ML-r²SCAN+rVV10 gives O6 Rh1 Sb1 Sr1 [P312, No. 149] a predicted volume deformation potential of the minimum direct band gap of 0.18 eV.